Estimates for ideal, clean interfaces

Formula; Functional; Remark; Interfacial work of separation [J m⁻²]
cubic LaPt2(110)/trirutile MgSb2O6(100) stack; ML-predicted r2SCAN+rVV10; this method failed a lab check: work of separation; 2.56
face-centered cubic Rh(111)/B1 CdO(100) stack; ML-predicted r2SCAN+rVV10; this method failed a lab check: work of separation; 1.75
rhombohedral LiCoO2(10-14)/orthorhombic SrZrO3(001) stack; ML-predicted r2SCAN+rVV10; -; 1.17
Fd-3m LaPt2(110) on Pm-3m NiAl(110); ML-predicted r2SCAN+rVV10; -; 3.03
cubic Fe3O4(110)/cubic Ge(110) stack; ML-predicted r2SCAN+rVV10; this method failed a lab check: work of separation; 1.75
hexagonal Pt2Si3(0001)/orthorhombic BaPd(111) stack; ML-predicted r2SCAN+rVV10; -; 1.99
Ce(001) on top of ZrO2(110) (polar orthorhombic hafnia structure); ML-predicted r2SCAN+rVV10; this method failed a lab check: a work of adhesion's change between two substrates; 1.88
tetragonal TaRu(110)/hexagonal Na3As(10-10) stack; ML-predicted r2SCAN+rVV10; this method failed a lab check: work of separation; 1.48
tetragonal NbP(103)/body-centered cubic V(110) stack; ML-predicted r2SCAN+rVV10; -; 4.62
F-43m BAs(110) on Fd-3m ZnCr2O4(110); ML-predicted r2SCAN+rVV10; -; 1.96
fcc Cu(110)/tetragonal BaTiO3(110) stack; ML-predicted r2SCAN+rVV10; this method failed a lab check: work of separation; 1.08
P-6m2 MoC(11-20) on P3121 AlAsO4(10-12); ML-predicted r2SCAN+rVV10; this method failed a lab check: work of separation; 2.72
Fd-3m LaRu2(111) on I4/mmm K2MgH4(001); ML-predicted r2SCAN+rVV10; this method failed a lab check: work of separation; 0.7
TiO2(110) (P42/mnm)/tetragonal Ba2PbO4(110) stack; ML-predicted r2SCAN+rVV10; -; 1.58
I4/mmm PbF4(001) on Fm-3m Tl2PtCl6(100); ML-predicted r2SCAN+rVV10; -; 0.22
hexagonal MgB2(10-10)/zircon-type YVO4(100) stack; ML-predicted r2SCAN+rVV10; this method failed a lab check: work of separation; 1.67
hexagonal Ho(0001)/hexagonal V2AlC(0001) stack; ML-predicted r2SCAN+rVV10; -; 3.57
hexagonal TiB2(0001)/hexagonal Hf(10-10) stack; ML-predicted r2SCAN+rVV10; -; 7.45
cubic Mo3Ga(111)/FeSi-type PdGa(100) stack; ML-predicted r2SCAN+rVV10; -; 3.43
Ba(110) on top of Ta-terminated TaN(10−11) (tungsten carbide structure); ML-predicted r2SCAN+rVV10; this method has passed no lab check, and failed one on pairs that react; 1.97
orthorhombic HfTe5(010)/α-NaFeO2-type KBiS2(11-20) stack; ML-predicted r2SCAN+rVV10; this method failed a lab check: work of separation; 0.26
tetragonal Sn(100)/orthorhombic PtSi(100) stack; ML-predicted r2SCAN+rVV10; -; 1.91
CsCl-type TbMg(100)/cubic LaPd3(100) stack; ML-predicted r2SCAN+rVV10; -; 3.45
Fd-3m ZnGa2O4(100) on P21/c NdS2(010); ML-predicted r2SCAN+rVV10; -; 1.8
tetragonal NbAs(001)/cubic FeCo(110) stack; ML-predicted r2SCAN+rVV10; -; 4.63
cubic Laves phase NdMg2(111)/rhombohedral PdCoO2(0001) stack; ML-predicted r2SCAN+rVV10; -; 4.99
face-centered cubic Pd(100)/trigonal BaSb2O6(11-20) stack; ML-predicted r2SCAN+rVV10; this method failed a lab check: work of separation; 1.52
Zn(0001) on top of GeO2(0001) (quartz structure); ML-predicted r2SCAN+rVV10; this method failed a lab check: a work of adhesion's change between two substrates; 0.3
Ag(111) on top of YTaO4(010) (M′-fergusonite type); ML-predicted r2SCAN+rVV10; this method failed a lab check: a work of adhesion's change between two substrates; 0.58
B2 ThTe(111)/trigonal BaMg2Sb2(0001) stack; ML-predicted r2SCAN+rVV10; this method failed a lab check: work of separation; 1.19
Cmce KO(110) on R-3m RbErS2(10-11); ML-predicted r2SCAN+rVV10; -; 0.62
rhombohedral RbLaO2(10-14)/cubic SrF2(110) stack; ML-predicted r2SCAN+rVV10; -; 0.87